Neural-network predictions (not calculations)

When Li2TeF6 [P-31m] (at 300 K) is calculated with ML-r2SCAN, the isotopically pure lattice thermal conductivity is 2.0 W/(m K).
When Mg2CdAs2 [P3m1] (at 300 K) is calculated with ML-r2SCAN, the isotopically pure lattice thermal conductivity is 1.2 W/(m K).
We ran ML-r2SCAN+rVV10 on a (310)-oriented monoclinic ZnCd₂Te₃ surface [Cc] and found that its ionization energy is 5.5 eV.
We ran an ML model of the study of adsorption in HSE06+D4 (starting from r2SCAN's structures) on a (100)-oriented cubic thallium bismuth diselenide surface [Fd3̄m] and found that its adsorption energy of CO by HSE06+D4 is -0.1 eV.
When a LaGaO₃/KTaₓNb₁₋ₓO₃ (x = 0.5) heterostructure, (001) orientation, at the in-plane lattice constant of NaNbO₃ is calculated with an ML model of a dielectric-dependent hybrid+SOC (remark: this method failed a lab check), the electron barrier from the first layer into the second is -2.5 eV.
We ran ML-r2SCAN on a neutral Ag vacancy defect (Vac_{Ag}) in hexagonal Ta₄AgS₈ [P6₃/mmc] (in the silver-rich limit) and found that its formation energy is 0.4 eV.
We ran ML-r2SCAN+rVV10 with HSE06 band edges on monolayer WSSe (S side down) on Al(110) (remark: this method failed a lab check) and found that its electron barrier is 0.3 eV.
We ran ML-r2SCAN+rVV10 with HSE06 band edges on Pb(111) on a Zr-terminated SrZrO₃(010) substrate and found that its electron barrier is 1.9 eV.
We ran ML-r2SCAN+rVV10 with HSE06 band edges on CoAl(110) on a SnO(001) substrate and found that its electron barrier is -0.2 eV.
We ran ML-r2SCAN on monoclinic Bi₂Rb₂BTeO₉ [Cm] and found that its mean linear thermal expansion at 300 K is 12 ppm/K.
When a-(Nb₂O₅)₀.₄₃₄(Al₂O₃)₀.₃₃₆(CaO)₀.₂₃ is calculated with ML-r2SCAN+rVV10 (remark: a learned potential made the glass), the formation energy is -3.0 eV/atom.
When triclinic HfBi₃Ge₅BO₁₈ [P1] is calculated with ML-r2SCAN, the hole mass is 3.0 m_e.